Task: estimate the ML model of a dielectric-dependent hybrid + SOC result for the interface of KTaO3 with LaScO3, (001) orientation, at the in-plane lattice constant of BaZrO3 (remark: this method failed a lab check).
Answer: hole barrier from the first layer into the second 0.25 eV